Surrogate-model predictions

face-centered cubic aluminum(110)/cubic lanthanum(110); ML-r2SCAN+rVV10; ideal work of separation (W_sep) 2.31 J m-2
tetragonal CuMnAs(100)/Td-TaIrTe4(001); ML-r2SCAN+rVV10; ideal work of separation (W_sep) 0.88 J m-2
bct indium(101)/orthorhombic copper germanium telluride (010); ML-r2SCAN+rVV10; ideal work of separation (W_sep) 0.62 J m-2
hexagonal Ta2AlC(0001)/ε-Ni3N(0001); ML-r2SCAN+rVV10; ideal work of separation (W_sep) 5.82 J m-2
Mn5Si3-type pentatitanium trisilicide (0001)/γ-Ni(111); ML-r2SCAN+rVV10; ideal work of separation (W_sep) 4.39 J m-2
boron oxide (01−11) (trigonal boria structure) with a lithium(110) overlayer; ML-r2SCAN+rVV10 (remark: this method failed a lab check: a work of adhesion's change between two substrates); separation work 1 J m-2
Fm-3m Pt(100) on P-3m1 Pr2O2Se(01-11); ML-r2SCAN+rVV10 (remark: this method failed a lab check: work of separation); ideal work of separation (W_sep) 1.93 J m-2
cubic yttrium dihydride (111)/monoclinic niobium diarsenide (001); ML-r2SCAN+rVV10; ideal work of separation (W_sep) 2.27 J m-2
hexagonal close-packed osmium(10-10)/cubic potassium bromide (110); ML-r2SCAN+rVV10 (remark: this method failed a lab check: work of separation); ideal work of separation (W_sep) 0.61 J m-2
P63/mmc MnTe(10-10) on P42/mnm TiO2(110); ML-r2SCAN+rVV10; ideal work of separation (W_sep) 0.75 J m-2
hexagonal tantalum disilicide (10-11)/tetragonal lanthanum oxytelluride (101); ML-r2SCAN+rVV10 (remark: this method failed a lab check: work of separation); ideal work of separation (W_sep) 0.92 J m-2
monoclinic gallium oxide (100)/tetragonal zinc gallium telluride (100); ML-r2SCAN+rVV10; ideal work of separation (W_sep) 0.21 J m-2
rhombohedral In6WO12(12-3-1)/cubic argon(111); ML-r2SCAN+rVV10; ideal work of separation (W_sep) 0.18 J m-2
C11b TaNi2(001)/cubic yttrium dihydride (111); ML-r2SCAN+rVV10; ideal work of separation (W_sep) 2.87 J m-2
MgCu2-type ZrW2(110)/hexagonal magnesium(0001); ML-r2SCAN+rVV10; ideal work of separation (W_sep) 2.88 J m-2
Ag(001) on Al2O3(11−20) (corundum structure); ML-r2SCAN+rVV10 (remark: this method failed a lab check: a work of adhesion's change between two substrates); separation work 0.85 J m-2
hexagonal carbon(0001)/silica(100) (P43212); ML-r2SCAN+rVV10 (remark: this method failed a lab check: work of separation); ideal work of separation (W_sep) 0.39 J m-2
Fm-3m TbTe(100) on Pm-3m MgPd(110); ML-r2SCAN+rVV10; ideal work of separation (W_sep) 1.26 J m-2
Pm-3n V3Sb(110) on P2/c MgWO4(010); ML-r2SCAN+rVV10 (remark: this method failed a lab check: work of separation); ideal work of separation (W_sep) 1.97 J m-2
cubic thorium mononitride (111)/B2 NdHg(100); ML-r2SCAN+rVV10; ideal work of separation (W_sep) 2.55 J m-2
CdI2-type palladium ditelluride (0001)/cubic vanadium dihydride (111); ML-r2SCAN+rVV10; ideal work of separation (W_sep) 1.04 J m-2
3C-Ag(100)/cubic trimolybdenum silicide (110); ML-r2SCAN+rVV10; ideal work of separation (W_sep) 2.65 J m-2
Pnma CoB(210) on Fm-3m KBr(110); ML-r2SCAN+rVV10 (remark: this method failed a lab check: work of separation); ideal work of separation (W_sep) 0.54 J m-2
rhombohedral nickel subsulfide (01-12)/orthorhombic hafnium disilicide (021); ML-r2SCAN+rVV10; ideal work of separation (W_sep) 2.86 J m-2
N-terminated Ti3AlN(001) (antiperovskite structure) with a nickel(001) overlayer; ML-r2SCAN+rVV10 (remark: this method has passed no lab check, and failed one on pairs that react); separation work 4.01 J m-2
tetragonal titanium diantimonide (101)/FeB-type zirconium monogermanide (010); ML-r2SCAN+rVV10; ideal work of separation (W_sep) 2.03 J m-2
cubic TiW(110) [bcc (110)]/MgCu2-type ZrW2(110); ML-r2SCAN+rVV10; ideal work of separation (W_sep) 4.85 J m-2
Cmcm Nb2B3(010) on I-42m V3S(110); ML-r2SCAN+rVV10; ideal work of separation (W_sep) 4.76 J m-2
Mo-terminated molybdenum diboride (0001) (rhombohedral molybdenum diboride structure) with a palladium(001) overlayer; ML-r2SCAN+rVV10 (remark: this method has passed no lab check, and failed one on pairs that react); separation work 5.04 J m-2
Fm-3m TaC(100) on P63/mmc Tc(10-11); ML-r2SCAN+rVV10; ideal work of separation (W_sep) 3.95 J m-2
hexagonal molybdenum monocarbide (10-10)/β-Co(100); ML-r2SCAN+rVV10; ideal work of separation (W_sep) 5.42 J m-2
Pm-3m TbHg(100) on Im-3m W(110); ML-r2SCAN+rVV10; ideal work of separation (W_sep) 3.41 J m-2